Estimates for ideal, clean interfaces

With estimated r2SCAN+rVV10, we obtain for Fm-3m CoSi2(110) on P63/mmc Tc(10-10) a separation work of 4.64 J/m^2.
Calculations on cubic lead selenide (110)/hexagonal potassium antimonide (0001) with estimated r2SCAN+rVV10 yield a separation work of 0.59 J/m^2.
With estimated r2SCAN+rVV10, we obtain for Im-3m Li(110) on P42/m La2Pd2O5(100) (remark: this method failed a lab check: work of separation) a separation work of 1.95 J/m^2.
Calculations on D0a TaNi3 (100)/fcc silver (110) with estimated r2SCAN+rVV10 yield a separation work of 2.81 J/m^2.
With estimated r2SCAN+rVV10, we obtain for L12 trinickel silicide (100)/tetragonal tin monoxide (001) (remark: this method failed a lab check: work of separation) a separation work of 2.1 J/m^2.
With estimated r2SCAN+rVV10, we obtain for Pmmn Cu3Sn(100) on Pm-3m HoTl(110) a separation work of 2.04 J/m^2.
Calculations on I41md TaAs(001) on Pnma TlF3(010) with estimated r2SCAN+rVV10 (remark: this method failed a lab check: work of separation) yield a separation work of 5.43 J/m^2.
Calculations on cubic zirconium carbide (100)/rock-salt nickel oxide (100) with estimated r2SCAN+rVV10 (remark: this method failed a lab check: work of separation) yield a separation work of 1.33 J/m^2.
Calculations on Fd-3m Bi2Ru2O7(110) on Pm-3n Mo3Ga(110) with estimated r2SCAN+rVV10 yield a separation work of 3.65 J/m^2.
Calculations on fcc copper (110)/orthorhombic titanium monosilicide (210) with estimated r2SCAN+rVV10 yield a separation work of 2.74 J/m^2.
With estimated r2SCAN+rVV10, we obtain for cubic strontium oxide (100)/tetragonal magnesium hydride (100) a separation work of 0.58 J/m^2.
With estimated r2SCAN+rVV10, we obtain for hexagonal tungsten mononitride (0001)/cubic ScPt3 (100) a separation work of 5.38 J/m^2.
With estimated r2SCAN+rVV10, we obtain for the yttrium (0001)/hafnium monosilicide (111) interface (remark: this method has passed no lab check, and failed one on pairs that react) an ideal work of separation (W_sep) of 2.72 J/m^2.
With estimated r2SCAN+rVV10, we obtain for bcc niobium (100)/tetragonal Cu2ZnSiTe4 (110) (remark: this method failed a lab check: work of separation) a separation work of 2.86 J/m^2.
With estimated r2SCAN+rVV10, we obtain for cubic YIr2 (111)/cubic ytterbium (111) a separation work of 2.83 J/m^2.
Calculations on CsCl-type TmTl (100)/monoclinic neodymium diselenide (100) with estimated r2SCAN+rVV10 (remark: this method failed a lab check: work of separation) yield a separation work of 1.97 J/m^2.